Task: estimate the ML-HSE06 + SOC result for In0.25Ga0.75As0.1875Sb0.8125/In0.3125Al0.25Ga0.4375As on InP(001) (remark: this method failed a lab check).
Answer: electron barrier from the first layer into the second -0.3 eV

Q: What does ML-HSE06 + SOC give for Mg0.375Hg0.625Se/AlSb0.5As0.5 on InP(001) (remark: this method failed a lab check)?
A: The electron barrier from the first layer into the second is 1.3 eV.

Q: What does ML-HSE06 + SOC give for In0.3125Ga0.6875As0.75Sb0.25/Ga0.1875Al0.8125Sb on InP(001) (remark: this method failed a lab check)?
A: The electron barrier from the first layer into the second is 0.7 eV.

Task: estimate the ML-HSE06 + SOC result for AlP0.375As0.625/In0.4375Al0.1875Ga0.375As on GaP0.8125Sb0.1875(001) (remark: this method failed a lab check).
Answer: electron barrier from the first layer into the second 0.0 eV

Task: estimate the ML-HSE06 + SOC result for MgSe0.8125S0.1875/CdSe0.4375S0.5625 on GaSb(001) (remark: this method failed a lab check).
Answer: electron barrier from the first layer into the second -1.2 eV

Task: estimate the ML-HSE06 + SOC result for Hg0.1875Zn0.625Cd0.1875S0.4375Se0.5625/In0.0625Al0.3125Ga0.625As on GaAs(110) (remark: this method failed a lab check).
Answer: electron barrier from the first layer into the second 0.7 eV

Q: What does ML-HSE06 + SOC give for InP/Al0.5Ga0.5As0.25Sb0.75 on InP(001) (remark: this method failed a lab check)?
A: The electron barrier from the first layer into the second is 0.7 eV.

Task: estimate the ML-HSE06 + SOC result for Al0.875In0.125N/Al0.75In0.25N on GaN(10−10) (remark: this method failed a lab check).
Answer: electron barrier from the first layer into the second -0.5 eV

Q: What does ML-HSE06 + SOC give for In0.3125Al0.6875As0.0625P0.9375/In0.375Al0.625As0.6875Sb0.3125 on GaAs(001) (remark: this method failed a lab check)?
A: The electron barrier from the first layer into the second is 0.2 eV.

Task: estimate the ML-HSE06 + SOC result for In0.375Ga0.625As0.375Sb0.625/AlSb0.75As0.25 on InP(110) (remark: this method failed a lab check).
Answer: electron barrier from the first layer into the second 0.3 eV

Q: What does ML-HSE06 + SOC give for AlP0.3125As0.6875/Al0.5In0.5P on Ge(110) (remark: this method failed a lab check)?
A: The electron barrier from the first layer into the second is 0.1 eV.

Q: What does ML-HSE06 + SOC give for GaP0.0625As0.9375/Mg0.6875Hg0.3125S on GaAs(001) (remark: this method failed a lab check)?
A: The electron barrier from the first layer into the second is -0.4 eV.

Task: estimate the ML-HSE06 + SOC result for Al0.25Ga0.75As0.3125Sb0.6875/Al0.0625In0.9375As on InAs(001) (remark: this method failed a lab check).
Answer: electron barrier from the first layer into the second -0.7 eV

Task: estimate the ML-HSE06 + SOC result for In0.5625Al0.1875Ga0.25As0.8125P0.1875/Mg0.5Zn0.5Se on InP(001) (remark: this method failed a lab check).
Answer: electron barrier from the first layer into the second 0.6 eV

Task: estimate the ML-HSE06 + SOC result for Ga0.5In0.5P/In0.1875Ga0.8125As0.8125P0.1875 on Ge(110) (remark: this method failed a lab check).
Answer: electron barrier from the first layer into the second -0.2 eV

Task: estimate the ML-HSE06 + SOC result for Ga0.5In0.5P/ZnTe0.0625Se0.9375 on GaAs(110) (remark: this method failed a lab check).
Answer: electron barrier from the first layer into the second -0.1 eV